Estimated by a model fitted to DFT

[ML-predicted r2SCAN+rVV10] L12 HfIr3 (111) covered by hexagonal V2AlC (0001): ideal work of separation = 6.75 J/m²
[ML-predicted r2SCAN+rVV10] hexagonal Sr (10-10) covered by cubic ScAl3 (100): ideal work of separation = 1.56 J/m²
[ML-predicted r2SCAN+rVV10] ferroelectric orthorhombic ZrO2 (100) covered by orthorhombic HfSi (210) (remark: this method failed a lab check: work of separation): ideal work of separation = 1.8 J/m²
[ML-predicted r2SCAN+rVV10] RuAl(110) on Ca-ended CaTiO3(010) (orthorhombic perovskite structure) (remark: this method failed a lab check: a work of adhesion's change between two substrates): ideal work of separation = 1.08 J/m²
[ML-predicted r2SCAN+rVV10] orthorhombic LaGaO3 (100) covered by tetragonal TlInSe2 (110): ideal work of separation = 1.01 J/m²
[ML-predicted r2SCAN+rVV10] P63/mmc Ti(10-11) on Fm-3m LaMg3(110): ideal work of separation = 2.65 J/m²
[ML-predicted r2SCAN+rVV10] In (101) coating on Y-terminated YB2 (11−21) (remark: this method has passed no lab check, and failed one on pairs that react): ideal work of separation = 1.82 J/m²
[ML-predicted r2SCAN+rVV10] cubic RuSi (100) covered by cubic HfN (100) (remark: this method failed a lab check: work of separation): ideal work of separation = 3.66 J/m²
[ML-predicted r2SCAN+rVV10] Im-3m Nb(110) on Fdd2 Ag2O3(110) (remark: this method failed a lab check: work of separation): ideal work of separation = 7.55 J/m²
[ML-predicted r2SCAN+rVV10] cubic ZrIr3 (111) covered by rhombohedral PdCoO2 (01-15): ideal work of separation = 3.04 J/m²
[ML-predicted r2SCAN+rVV10] Al3Sc (111) coating on quartz-structured SiO2 (0001) (remark: this method failed a lab check: a work of adhesion's change between two substrates): ideal work of separation = 0.3 J/m²
[ML-predicted r2SCAN+rVV10] orthorhombic Sr3P4 (100) covered by tetragonal BaNb4O6 (001) (remark: this method failed a lab check: work of separation): ideal work of separation = 0.73 J/m²
[ML-predicted r2SCAN+rVV10] cubic PbS (100) covered by 1T-PdTe2 (0001) (remark: this method failed a lab check: work of separation): ideal work of separation = 0.44 J/m²
[ML-predicted r2SCAN+rVV10] cubic Pr2O3 (110) covered by cubic BP (110): ideal work of separation = 1.18 J/m²
[ML-predicted r2SCAN+rVV10] cubic Fe3O4 (100) covered by tetragonal TiAl (110): ideal work of separation = 3.39 J/m²
[ML-predicted r2SCAN+rVV10] Ni (111) coating on Ti5Si3 (10−10) (remark: this method has passed no lab check, and failed one on pairs that react): ideal work of separation = 4.64 J/m²